A fitted model's guesses for real and hypothetical materials

ML-r2SCAN+rVV10 shifted to the HSE06 gap run on Cs2PaI4Cl2 (space group C2/m) finished: refractive index extrapolated to infinite wavelength = 1.82
ML-r2SCAN shifted to the HSE06 gap run on I8NaNb3 (space group Cmce) finished: refractive index extrapolated to infinite wavelength = 2.74
ML-r2SCAN shifted to the HSE06 gap run on BaCu2F8 (space group C2/m) finished: refractive index extrapolated to infinite wavelength = 1.72
ML-r2SCAN shifted to the HSE06 gap run on F3HgNa (space group Pm-3m) finished: refractive index extrapolated to infinite wavelength = 1.574